Machine-learning estimates, not calculations

According to ML-HSE06, Lu on Hf's site next to a vacancy of O in polar orthorhombic HfO2 has a binding energy (positive if they attract) (Lu_Hf(-1) + v_O(+1) → Lu_Hf–v_O(0)) of 0.51 eV.